Approximate values: calculated results with some random noise added.

Turning to Au migration by the interstitial mechanism in ZnSe (F-43m, zinc-blende, charge +1), the approximate DFT-HSE06 migration barrier (in all three dimensions) amounts to about 0.5 eV.
What does approximate PBE0 give for the transition level above valence band (0/-1) of F(i) in c-indium(III) oxide (remark: F_i can rearrange into a lower defect)? 1.60 eV.
The approximate DFT-r2SCAN prediction for the unrelaxed work of separation of a largely disordered IrY electrode on amorphous Al2O3, with 2 interfacial O atoms per nm² (remark: a learned potential made the glass) is 4.1 J/m².
Approximate HSE06 with spin–orbit coupling segregation energy from the bulk for B substituting for Si in plane 4 (site 4, 4 Si neighbors) at the a-Ti0.33Si0.67/Si interface, sample 4: about -0.2 eV.
